Cd3 H2 Na1 O12 P3 (space group C2/c, No. 15) was studied in ML-HSE, where its estimated electronic band gap equals 5.11 eV. Within ML-HSE, ordered Zn0.4Mg0.6Ge0.3Si0.7N2 (space group Pc, No. 7) is found to have an estimated electronic band gap of 4.48 eV. Within ML-HSE, CaAl3Y4O11(OH) (space group Pm) is found to have an estimated electronic band gap of 6.56 eV. Within ML-HSE, Br6 Ce1 K1 Na1 (space group P-31c, No. 163) is found to have an estimated electronic band gap of 2.62 eV. F6 Pr1 Y1 (space group P321, No. 150) was studied in ML-HSE (remark: 4f levels left out), where its estimated electronic band gap equals 9.92 eV. Within ML-HSE, C12H8CoN4 (space group C2/c) is found to have an estimated electronic band gap of 3.46 eV. O20 Sr19 (space group P4/nnc, No. 126) was studied in ML-HSE, where its estimated electronic band gap equals 4.13 eV. Al2 Ba6 Ge3 Mg1 N5 (space group P2_1, No. 4) was studied in ML-HSE, where its estimated electronic band gap equals 0.07 eV. Within ML-HSE, Cu2 Mg1 Sn1 Te4 (space group Pc, No. 7) is found to have an estimated electronic band gap of 0.94 eV. Al4 Sb3 Zn1 (space group I-42m, No. 121) was studied in ML-HSE06 with spin-orbit coupling, where its estimated electronic band gap equals 0.00 eV. F24 La3 Rh1 Sc4 (space group Aea2, No. 41) was studied in ML-HSE, where its estimated electronic band gap equals 4.35 eV. Bi1 In1 O5 Rh1 (space group C2/m, No. 12) was studied in ML-HSE, where its estimated electronic band gap equals 0.10 eV. Ag6 In2 Mg1 S15 Tl4 Zn2 (space group P2_1/m, No. 11) was studied in ML-HSE, where its estimated electronic band gap equals 0.74 eV. Within ML-HSE, Ca3 O9 Tl4 (space group C2/m, No. 12) is found to have an estimated electronic band gap of 1.58 eV. Within ML-HSE, Ge1 O2 Rb2 S1 (space group P-1, No. 2) is found to have an estimated electronic band gap of 4.23 eV. Within ML-DD-RSH-CAM with spin-orbit coupling, La2YBe8Ga5O20 (space group Cc) is found to have an estimated electronic band gap of 7.60 eV.